Machine-learning estimates, not calculations

{"compound": "P63/mmc Ru2B3(10-12) on Fm-3m Rh(100)", "method": "ML-r²SCAN+rVV10", "ideal work of separation [J/m2]": 4.84}